{"formula": "CeRe2", "sg": "P63/mmc", "xc": "ML-DFT (r2SCAN)", "longitudinal sound speed [km/s]": 3.90}